formula & symmetry & method & result \\
\hline
monoclinic Li₂FeAlSi₄O₁₂ & C2, no. 5 & ML-HSE06, on the structure from r2SCAN+U & electronic permittivity 2.9 \\
tetragonal AlHfF₇ & P-42₁m, no. 113 & ML-r2SCAN and r2SCAN+rVV10 & electronic permittivity 2.2 \\
trigonal calcium titanate & P321, no. 150 & ML-HSE & electronic permittivity 4.4 \\
tetragonal BaY₂MgO₅ & I4/mcm, no. 140 & ML-r²SCAN & electronic permittivity 4.0 \\
monoclinic KGaMo₂O₈ & C2/c, no. 15 & ML-HSE & electronic permittivity 2.9 \\
rhombohedral Pt₁₅Sc₁₆RuO₅₆ & R-3m, no. 166 & ML-r²SCAN & electronic permittivity 6.6 \\
Sc2F3 & C2/m & ML-r2SCAN+rVV10 and HSE06 & electronic permittivity 5.0 \\
tetragonal LiScSe₂ & I-42d, no. 122 & ML-r²SCAN & electronic permittivity 4.6 \\
Cd6Sn7Br26 & Amm2 & ML-HSE06, on the structure from r2SCAN & electronic permittivity in HSE06 4.5 \\
monoclinic BeCdZn₂Sb₄ & P2₁, no. 4 & ML-HSE06, on the structure from r2SCAN & electronic permittivity in HSE06 18 \\
monoclinic La₂SiO₄(HfN₂) & P2₁/c, no. 14 & ML-r²SCAN & electronic permittivity 5.1 \\
monoclinic GaSeS & P2₁/c, no. 14 & ML-r²SCAN & electronic permittivity 6.3 \\
tetragonal lithium aluminum disulfide & P4/nmm, no. 129 & ML-r²SCAN & electronic permittivity by r2SCAN 4.8 \\
LaHS & P63/mmc & ML-HSE & electronic permittivity 6.1 \\
monoclinic Li₂ZnGeSe₄ & P2₁/c, no. 14 & ML-r²SCAN & electronic permittivity by r2SCAN 5.3 \\
NdMgO(AsO4) & P-1 & ML-r²SCAN & electronic permittivity 3.3 \\
monoclinic C₉H₉NO₃S & C2/c, no. 15 & ML-r2SCAN0 & electronic permittivity 2.7 \\
tetragonal HoSbO₄ & I4₁/amd, no. 141 & ML-r²SCAN & electronic permittivity 3.6 \\
monoclinic Rb₃YSb₂Se₆ & C2/m, no. 12 & ML-HSE06, on the structure from r2SCAN+rVV10 & electronic permittivity in HSE06 7.5 \\
monoclinic Sr₄SbPO & Pm, no. 6 & ML-HSE & electronic permittivity 6.5 \\
MnMoO5 & P21/c & ML-HSE & electronic permittivity 6.0 \\
La3TaO7 & Pnma & ML-HSE & electronic permittivity 4.1 \\
triclinic ScGa₃O₆ & P-1, no. 2 & ML-r²SCAN & electronic permittivity by r2SCAN 3.8 \\
triclinic sodium dichromate & P-1, no. 2 & ML-HSE & electronic permittivity 3.0 \\
monoclinic Mn₂PtS₆ & P2₁/m, no. 11 & ML-r2SCAN+rVV10 and PBEsol & electronic permittivity 18 \\
monoclinic Ba(OCN)₂ & C2/c, no. 15 & ML-r²SCAN & electronic permittivity 3.0 \\
orthorhombic Tl₂CaTiS₄ & P2₁2₁2, no. 18 & ML-HSE06, on the structure from r2SCAN+rVV10 & electronic permittivity in HSE06 6.2 \\
triclinic Ca₂La₂MgGe₃O₁₂ & P-1, no. 2 & ML-HSE & electronic permittivity 3.4 \\
Al2SnO5 & Cmc21 & ML-r²SCAN & electronic permittivity by r2SCAN 3.1 \\
monoclinic Mg₂Ge₃O₈ & C2/m, no. 12 & ML-r²SCAN & electronic permittivity 3.3 \\
hexagonal Co₂Zr₃O₈ & P6₃mc, no. 186 & ML-r²SCAN & electronic permittivity by r2SCAN 4.8 \\
tetragonal TbLa₂O₄Cl & P4/mmm, no. 123 & ML-HSE & electronic permittivity 3.8 \\